Machine-learning estimates, not calculations

| Crystal | Symmetry | Case | Functional | Remark | Result |
|---|---|---|---|---|---|
| YF3 | Pnma | +2 state of Co interstitial, orthorhombic | ML-r2SCAN | - | migration barrier 1.73 eV |
| zinc-blende SiC | - | nearest-neighbor pair of an extra, interstitial Li atom and In at a C site | ML-HSE06 | - | Fermi-level-dependent binding energy at mid-gap 0.77 eV |
| HfZrO4 | - | interstitially diffusing N [-1], ordered ferroelectric | ML-r2SCAN | - | energy barrier for diffusion (excluding formation) 0.89 eV |
| diamond cubic Si | - | nearest-neighbour pair of interstitial Na and one Fe atom in an interstitial position | ML-estimated HSE06 | - | binding energy of the complex formed via Fe_i(0) + Na_i(+1) → Fe_i–Na_i(+1) 0.15 eV |
| InGaZnO4 | P2/m | Re on Zn's site next to Zn on Ga's site, an ordered alloy | ML-estimated HSE06 | shallow levels aren't counted | charge transition level (+1/0) below the conduction band minimum 0.03 eV |
| monoclinic ZrO2 | - | nearest-neighbor pair of a Ni interstitial and Cl on the O site | ML-predicted HSE06 | shallow levels aren't counted | location of ε(+1/0) above the valence band edge 4.65 eV |
| β-Ga2O3 | - | nearest-neighbour configuration of one Ga atom in an interstitial position and one Ge atom in place of a host Ga atom | ML-estimated HSE06 | shallow levels aren't counted | ε(+2/0) − E_V 4 eV |
| Si2N2O | Cmc21 | chlorine atom occupying a nitrogen site paired with a hafnium atom occupying a silicon site | ML-HSE06 | - | binding energy (positive if they attract) (Cl_N(-2) + Hf_Si(0) → Cl_N–Hf_Si(-2)) 1.1 eV |
| monoclinic HfO2 | - | complex of Lu substituting for Hf and a Mg_Hf substitution | estimated HSE06 | shallow levels aren't counted | transition level above valence band (-1/-3) 1.68 eV |
| c-BAs | - | Se_As-V_As complex | surrogate HSE06 | shallow levels aren't counted | thermodynamic charge transition level (+2/+1) from the valence band 0.21 eV |
| alpha-Al2O3 | R-3c | Li_i interstitial beside I replacing an O atom | surrogate HSE06 | shallow levels aren't counted | ε(+4/+3) measured down from the conduction band edge 7.92 eV |
| ZB indium(III) phosphide | - | gallium-for-phosphorus substitution next to interstitial vanadium | ML-DFT-HSE06 | shallow levels aren't counted | transition level ε(3+/2+) measured from the VBM 0.06 eV |